ML-r2SCAN+rVV10 with HSE06 band edges predicts that TiN(001) on BaF2(110) (fluorite structure) has an n-SBH of 1.9 eV.
ML-r2SCAN+rVV10 with HSE06 band edges predicts that Al(111) on YAlO3(010) (orthorhombic perovskite structure) has an n-SBH of 3.2 eV.
ML-r2SCAN+rVV10 with HSE06 band edges predicts that a CuAu(101) coating on LiCl(001) has an n-SBH of 4.3 eV.
ML-r2SCAN+rVV10 with HSE06 band edges predicts that a Cu(001) coating on baddeleyite-type ZrO2(001) has an n-SBH of 1.2 eV.
ML-r2SCAN+rVV10 with HSE06 band edges gives a Rh(001) coating on Li2CO3(001) an n-SBH of 4.2 eV.
ML-r2SCAN+rVV10 with HSE06 band edges predicts that Mo(110) on ZnF2(110) (rutile structure) has an n-SBH of 1.6 eV.
ML-r2SCAN+rVV10 with HSE06 band edges predicts that Pd(001) on MgTiO3(10−14) (ilmenite structure) has an n-SBH of 1.7 eV.
ML-r2SCAN+rVV10 with HSE06 band edges gives an In(101) coating on MgCO3(10−14) an n-SBH of 2.3 eV.
ML-r2SCAN+rVV10 with HSE06 band edges predicts that an Ag(111) coating on TeO2(101) has an n-SBH of 1.4 eV.
ML-r2SCAN+rVV10 with HSE06 band edges gives Ta(110) on GeO2(110) (rutile structure) an n-SBH of 0.5 eV.
ML-r2SCAN+rVV10 with HSE06 band edges gives a Pt(001) coating on rutile-type TiO2(100) an n-SBH of 0.6 eV.
ML-r2SCAN+rVV10 with HSE06 band edges predicts that a Rh(001) coating on MgAl2O4(001) has an n-SBH of 3.6 eV.
ML-r2SCAN+rVV10 with HSE06 band edges gives a Re(0001) coating on Ta3N5(011) an n-SBH of 0.3 eV.
ML-r2SCAN+rVV10 with HSE06 band edges predicts that a Sr(111) coating on AlF3(01−12) has an n-SBH of 2.0 eV.
ML-r2SCAN+rVV10 with HSE06 band edges gives an Al3Sc(111) coating on Mg-terminated KMgF3(001) an n-SBH of 3.8 eV.
ML-r2SCAN+rVV10 with HSE06 band edges predicts that a NiAl(110) coating on LaGaO3(120) has an n-SBH of 2.1 eV.
ML-r2SCAN+rVV10 with HSE06 band edges predicts that a Ru(0001) coating on Sr2TiO4(001) has an n-SBH of 0.8 eV.
ML-r2SCAN+rVV10 with HSE06 band edges predicts that an Al(001) coating on MgF2(101) has an n-SBH of 2.7 eV.
ML-r2SCAN+rVV10 with HSE06 band edges gives Cd(0001) on SiO2(111) (α-cristobalite structure) an n-SBH of 4.6 eV.
ML-r2SCAN+rVV10 with HSE06 band edges gives an Al(001) coating on Li3PO4(010) an n-SBH of 3.7 eV.
ML-r2SCAN+rVV10 with HSE06 band edges gives a Cu(111) coating on α-cristobalite-type SiO2(111) an n-SBH of 4.8 eV.
ML-r2SCAN+rVV10 with HSE06 band edges gives a Zn(0001) coating on SrO(110) an n-SBH of 1.5 eV.
ML-r2SCAN+rVV10 with HSE06 band edges predicts that Cr(110) on ZnTiO3(10−14) (ilmenite structure) has an n-SBH of 1.0 eV.
ML-r2SCAN+rVV10 with HSE06 band edges predicts that a Ru(0001) coating on Ta3N5(110) has an n-SBH of 0.6 eV.